In4Au2CaSr (space group Amm2) | ML-r²SCAN | elastic shear modulus: 29.2 GPa
C16H11N2OP (space group P-1) | ML-r2SCAN+U | elastic shear modulus: 4.86 GPa
Ag5In5Cd6Mg4Se20 (space group Cm) | ML-r2SCAN+rVV10 | elastic shear modulus: 13.5 GPa
Nb2NAuS (space group P3m1) | ML-r2SCAN+rVV10 | elastic shear modulus: 58 GPa
Pd4Ba4In2Cs2Po3Te9 (space group Imm2) | ML-r2SCAN+rVV10 | elastic shear modulus: 15.1 GPa
Rb4CrS4 (space group Imm2) | ML-r2SCAN+rVV10 | elastic shear modulus: 8.1 GPa
Sn3InAl4Zr24 (space group Cm) | ML-r²SCAN | elastic shear modulus: 46.2 GPa
V3Sb7Te2S7 (space group P212121) | ML-r2SCAN+rVV10 | elastic shear modulus: 17.1 GPa